Properties predicted by machine learning for possibly hypothetical materials (not simulated directly).

compound  symmetry  system  theory  remark  result
SnGeSi<sub>4</sub>  R-3m  Sn self-interstitial  ML-HSE06 hybrid DFT  further charges may be stable  transition level above valence band (+1/0) 0.4 eV
YZn3 on 3C-SiC(110)  -  -  ML-r2SCAN meta-GGA  -  interface energy 2.0 J/m²